Al₂AgTe₄ in P4̄2m, Te_Al + Al_Te antisite pair, charge: 0 / ML-r2SCAN / defect formation energy E_form of a closely spaced antisite pair: 2.1 eV
Ta2O5 in Cm, Mo on Ta's site / ML-HSE06 (remark: further charges may be stable) / (0/+) charge transition level above the VBM: 2.9 eV
TiRa₂PoO₆ in Fm3̄m / ML-HSE06 / estimated band-gap energy: 3.2 eV
In₀.₃₇₅Al₀.₆₂₅Sb/In₀.₁₈₇₅Al₀.₈₁₂₅As₀.₅Sb₀.₅, coherently strained to (001)-oriented GaSb / ML-HSE06 with spin–orbit coupling (remark: this method failed a lab check) / CBO (In₀.₁₈₇₅Al₀.₈₁₂₅As₀.₅Sb₀.₅ relative to In₀.₃₇₅Al₀.₆₂₅Sb): -0.2 eV
Au₆Pb₉Li₆Sr₂Na₃ in Pmmm / ML-r2SCAN / estimated band-gap energy: 0.0 eV
zirconium (Zr) in P6₃/mmc, dilute Ga impurity / ML-r2SCAN / E_sol relative to the pure solute element: -0.9 eV
VBO4 in I-4 / ML-r2SCAN / conduction-band effective mass: 4 m₀
V₂PdCa₂O₈ in P1̄ / ML-r²SCAN+rVV10 (remark: without LO-TO splitting) / top zone-centre optical mode: 912 1/cm
amorphous Ge19Si11Se70 / ML-r²SCAN+D3 (remark: a learned potential made the glass) / formation energy per atom (ΔE_f): -0.2 eV atom⁻¹
Ru₂Ag₄Zn₃Ti in Cmc2₁, (130) face / ML-r2SCAN / work function: 4.4 eV
glassy Mg₀.₅₆Si₀.₄Sc₀.₀₄O₁.₀₁₅N₀.₂₇ / ML-r2SCAN (remark: a learned potential made the glass) / formation energy per atom (ΔE_f): -2.5 eV atom⁻¹
Cs₂As₂Se₆ in Immm, (010) face / ML-r2SCAN / γ_surf: 0.1 J/m2
Ni₃Se₂(101̄1) (R32) on top of Pt₂Si₃(0001) (P6₃/mmc) / ML-r²SCAN+rVV10 (remark: this method failed a lab check) / ideal work of separation (W_sep): 1.7 J/m2
Au(001)/WO₃(1̄01) (monoclinic tungsten trioxide structure) / ML-r²SCAN+rVV10 (remark: this method failed a lab check) / separation work: 0.4 J/m2
Zn₅Sr in P6/mmm, (213̄1) face / ML-r2SCAN / γ_surf: 1.0 J/m2
glassy As₂₆Sb₂₄Te₅₀ / ML-r²SCAN+D3 (remark: a learned potential made the glass) / formation energy per atom (ΔE_f): 0.1 eV atom⁻¹
a-SiO₂/a-HfO₂ (Sm oxide layer) / ML-r2SCAN (remark: a learned potential made the glass; this method failed a lab check; the HfO2 is largely crystalline) / change in threshold voltage: -0.49 V
Rh₃PtSb in Pm3̄m, (211) face / ML-r²SCAN+rVV10 / work function: 4.8 eV
AlInAu₂Ca in Cm, Au_Al + Al_Au antisite pair, charge: 0 / ML-r2SCAN / defect formation energy E_form of a closely spaced antisite pair: 0.6 eV
CuRbTe₂ in P4/nmm / ML-PBEsol / shear modulus G: 11 GPa
Dy₂Rb₃SbS₆ in C2/m / ML-HSE06 (remark: 4f levels left out) / estimated band-gap energy: 3.0 eV
MgTe₂(100) (Pa3̄) on top of CaNb₂O₆(100) (Pbcn) / ML-r²SCAN+rVV10 (remark: this method failed a lab check) / ideal work of separation (W_sep): 0.5 J/m2
Zr₄BrN₂ in Cmcm, neutral missing N atom (v_N), in the nitrogen-rich limit / ML-r2SCAN / formation enthalpy: 3.5 eV
Zn₂Cu₃Sc in P6₃/mmc / ML-r2SCAN / enthalpy of formation: -0.2 eV atom⁻¹